formula; functional; remark; work of separation (WoS) [J/m^2]
Ir(001) on B-ended YB2(0001) (aluminium diboride structure); ML-r2SCAN+rVV10; this method failed a lab check; 5.94
film of Re (0001) on polar orthorhombic hafnia-type HfO₂ (100); ML-r2SCAN+rVV10; this method failed a lab check; 1.76